formula  space group  system  functional  result
(321) SrAg6 surface  No. 139  -  ML-r²SCAN  r2SCAN Ead(COOH) -1.39 eV
K2InCr2HfSe8  C2  (100) surface  ML-RPBE  RPBE adsorption energy of Cl -0.13 eV
BaY3Ga12Rh8  Pc  (010) surface  ML-r²SCAN  hydrogen adsorption energy calculated with the r²SCAN functional -0.42 eV
(111) Sb surface  No. 225  -  ML-r²SCAN  oxygen adsorption energy calculated with the r²SCAN functional 0.99 eV
(10-14) WTiC2 surface  No. 166  -  an ML model of the study of adsorption in HSE06 (starting from r²SCAN's structures)  HSE06 adsorption energy of CH3 0.65 eV
YF3Ge  Pnma  (101) surface  ML-RPBE  RPBE adsorption energy of H 0.56 eV
(111) HfSi surface  No. 63  -  ML-r²SCAN  hydrogen adsorption energy calculated with the r²SCAN functional -0.22 eV
(312) Pd19Tl5 surface  No. 47  -  ML-r²SCAN  chlorine adsorption energy calculated with the r²SCAN functional -0.94 eV